Output of a DFT surrogate for possibly hypothetical materials.

Q: What does ML-DFT-r2SCAN give for the (1 1 2) face of Ba5AgAu4 (P4/mmm)?
A: The E_vac − EF is 2.33 eV.

Task: estimate the ML-r2SCAN+rVV10 result for amorphous Si53Ta47 oxide (remark: a learned potential made the glass).
Answer: energy of formation from the elements -2.98 eV/atom

Q: What does ML-r2SCAN+rVV10, from the Fermi surface give for Ti6TlSb (Pm-3)?
A: The average plasma frequency ωp is 2.31 eV.

Q: What does ML-DFT-r2SCAN give for RbBi(SeCN)4 (P21212)?
A: The low-frequency dielectric constant is 12.3.